Properties predicted by machine learning for known or invented materials (not first-principles results):

BaP<sub>8</sub> (space group P-1, #2), H interstitial defect, in the growth that favours it most; ML-r²SCAN with HSE06 band edges (remark: further charges may be stable); formation energy at the VBM for charge state +1: 0.48 eV
divanadium pentoxide (space group Pmmn, #59), Si on the vanadium site, in the growth that favours it most; ML-r²SCAN+rVV10 with HSE06 band edges (remark: further charges may be stable); formation energy at the VBM for charge state +1: 1.04 eV
RaSr<sub>2</sub>GaO<sub>4</sub>F (space group I4/mcm, #140), vacancy on the Ga sublattice, in the growth that favours it most; ML-r²SCAN with HSE06 band edges (remark: further charges may be stable); formation energy at the VBM for charge state +1: 2.08 eV
MgGeP2 (space group I-42d), Ge on Mg's site, in the growth that favours it most; ML-r²SCAN with HSE06 band edges (remark: further charges may be stable); formation energy at the VBM for charge state +1: 0.27 eV
AgInSe2 (space group I-42d), In on Se's site, in the growth that favours it most; ML-r²SCAN with HSE06 band edges (remark: further charges may be stable); formation energy at the VBM for charge state +1: 1.82 eV
Na3GaF6 (space group Pna21), F vacancy, in the growth that favours it most; ML-r²SCAN with HSE06 band edges (remark: further charges may be stable); formation energy at the VBM for charge state +1: -4.69 eV
GeIn<sub>4</sub>S<sub>7</sub> (space group P2<sub>1</sub>/m, #11), F on the S site, in the growth that favours it most; ML-r²SCAN+rVV10 with HSE06 band edges (remark: further charges may be stable); formation energy at the VBM for charge state +1: -0.91 eV
Ac<sub>2</sub>O<sub>2</sub>Se (space group I4/mmm, #139), Sb on the Se site, in the growth that favours it most; ML-r²SCAN with HSE06 band edges (remark: further charges may be stable); formation energy at the VBM for charge state +1: -0.09 eV
Sc4C3 (space group I-43d), O on C's site, in the growth that favours it most; ML-r²SCAN with HSE06 band edges (remark: further charges may be stable); formation energy at the VBM for charge state +1: 0.95 eV
brownmillerite C2A, Sc on the Ca site, in the growth that favours it most; ML-r²SCAN with HSE06 band edges (remark: further charges may be stable); formation energy at the VBM for charge state +1: -2.92 eV
Ag<sub>2</sub>HgZrSe<sub>2</sub>S<sub>2</sub> (space group C2, #5), vacancy on the Zr sublattice, in the growth that favours it most; ML-r²SCAN with HSE06 band edges (remark: further charges may be stable); formation energy at the VBM for charge state +1: 2.07 eV
Ca<sub>5</sub>Sn<sub>2</sub>As<sub>6</sub> (space group Pbam, #55), Tm on the Ca site, in the growth that favours it most; ML-r²SCAN+rVV10 with HSE06 band edges (remark: further charges may be stable); formation energy at the VBM for charge state +1: 0.14 eV
B<sub>2</sub>Ge<sub>2</sub>O<sub>7</sub> (space group C2/c, #15), Cl on the O site, in the growth that favours it most; ML-r²SCAN with HSE06 band edges (remark: further charges may be stable); formation energy at the VBM for charge state +1: -1.59 eV
Ba2CaBi2 (space group Cmc21), Y on Ba's site, in the growth that favours it most; ML-r²SCAN+rVV10 with HSE06 band edges (remark: further charges may be stable); formation energy at the VBM for charge state +1: 0.08 eV
K3Al2As3 (space group P21/m), Gd on K's site, in the growth that favours it most; ML-r²SCAN+rVV10 with HSE06 band edges (remark: further charges may be stable); formation energy at the VBM for charge state +1: 0.86 eV
carbon (space group Fd-3m, #227), Sb substitutional, in the growth that favours it most; ML-r²SCAN with HSE06 band edges (remark: further charges may be stable); formation energy at the VBM for charge state +1: 4.12 eV
SrAs (space group P-62m), Ge on As's site, in the growth that favours it most; ML-r²SCAN+rVV10 with HSE06 band edges (remark: further charges may be stable); formation energy at the VBM for charge state +1: 1.23 eV
Cs<sub>36</sub>CrAg<sub>17</sub>Bi<sub>18</sub> (space group P-1, #2), Sn on the Bi site, in the growth that favours it most; ML-r²SCAN with HSE06 band edges (remark: further charges may be stable); formation energy at the VBM for charge state +1: 0.36 eV
Sr<sub>2</sub>GaAlSe<sub>5</sub> (space group Cmc2<sub>1</sub>, #36), Co on the Ga site, in the growth that favours it most; ML-r²SCAN+rVV10 with HSE06 band edges (remark: further charges may be stable); formation energy at the VBM for charge state +1: 0.50 eV
BaSi7N10 (space group Pc), interstitial H, in the growth that favours it most; ML-r²SCAN with HSE06 band edges (remark: further charges may be stable); formation energy at the VBM for charge state +1: -1.30 eV
magnesium wolframate (space group I4<sub>1</sub>/a, #88), vacancy on the W sublattice, in the growth that favours it most; ML-r²SCAN with HSE06 band edges (remark: further charges may be stable); formation energy at the VBM for charge state +1: 4.40 eV
CdZn<sub>3</sub>S<sub>4</sub> (space group Cm, #8), In on the Cd site, in the growth that favours it most; ML-r²SCAN with HSE06 band edges (remark: further charges may be stable); formation energy at the VBM for charge state +1: -1.67 eV
baryte (barium sulphate), F on the O site, in the growth that favours it most; ML-r²SCAN with HSE06 band edges (remark: further charges may be stable); formation energy at the VBM for charge state +1: -2.04 eV
TlCrS<sub>3</sub> (space group Pnma, #62), Tl self-interstitial, in the growth that favours it most; ML-r²SCAN with HSE06 band edges (remark: further charges may be stable); formation energy at the VBM for charge state +1: 1.27 eV
RaLu2O4 (space group Pnma), Br on O's site, in the growth that favours it most; ML-r²SCAN with HSE06 band edges (remark: further charges may be stable); formation energy at the VBM for charge state +1: -0.53 eV
mazorite (tribasic barium phosphate), Pr on the Ba site, in the growth that favours it most; ML-r²SCAN with HSE06 band edges (remark: further charges may be stable); formation energy at the VBM for charge state +1: -3.58 eV
CsAu<sub>2</sub>F<sub>7</sub> (space group C2/c, #15), vacancy on the F sublattice, in the growth that favours it most; ML-r²SCAN with HSE06 band edges (remark: further charges may be stable); formation energy at the VBM for charge state +1: -0.79 eV
Cu2CdGeTe2Se2 (space group Fmm2), F on Se's site, in the growth that favours it most; ML-r²SCAN+rVV10 with HSE06 band edges (remark: further charges may be stable); formation energy at the VBM for charge state +1: 1.22 eV
CaAgSbTe<sub>3</sub> (space group P2<sub>1</sub>/m, #11), Sr on the Ag site, in the growth that favours it most; ML-r²SCAN+rVV10 with HSE06 band edges (remark: further charges may be stable); formation energy at the VBM for charge state +1: 1.37 eV
Li<sub>2</sub>CdGeSe<sub>4</sub> (space group I-42m, #121), H interstitial defect, in the growth that favours it most; ML-r²SCAN+rVV10 with HSE06 band edges (remark: further charges may be stable); formation energy at the VBM for charge state +1: 0.20 eV
zinc germanium diphosphide (space group I-42d, #122), P antisite on the Zn site, in the growth that favours it most; ML-r²SCAN+rVV10 with HSE06 band edges (remark: further charges may be stable); formation energy at the VBM for charge state +1: 1.23 eV
rock-salt beryllium monosulfide, Fe on the Be site, in the growth that favours it most; ML-r²SCAN with HSE06 band edges (remark: further charges may be stable); formation energy at the VBM for charge state +1: -0.39 eV